Predictions of a model fitted to DFT for real and hypothetical materials (not simulated directly)

Crystal	Space group	Functional	Result
MoIrSi	Pnma	ML-r²SCAN	formation energy -0.55 eV per atom
(10-11)-oriented intermetallic Ru₂Pd₃ surface	P-3m1	ML-r²SCAN	work function 4.89 eV